Neural-network predictions for known or invented materials:

1. CaCuPt$_2$O$_6$ in C2/m: ML-r2SCAN+U+rVV10 shifted to the HSE06 gap 589 nm refractive index 2.3
2. Sr$_3$CrO$_6$ in P2$_1$/c: ML-hybrid DFT (HSE06) theoretical density 4.8 g cm⁻³
3. Y$_6$C$_2$NSe$_3$ in C2/m: ML-DFT (r2SCAN) heat capacity per unit mass at constant volume and 298 K 0.33 J/g·K
4. CuAlSi2P4 in I-4: ML-DFT (r2SCAN) estimated dE_g^dir/d ln V 1.9 eV
5. (01-15)-oriented BaMg$_3$Mo$_6$O$_{16}$ surface in R-3m, from the bulk band edges: ML-DFT (r2SCAN) EA 3.7 eV
6. Fe$_{10}$GaTi$_5$ in I422: ML-DFT (r2SCAN) spin polarization of the current 33 %
7. BaSrGeS$_4$ in P2$_1$/m: ML-hybrid DFT (HSE06) estimated SOC-corrected band gap 3.5 eV
8. Cs3TcF7 in P4/mbm: ML-r2SCAN shifted to the HSE06 gap linear absorption coefficient (direct transitions, 589 nm) 0 per μm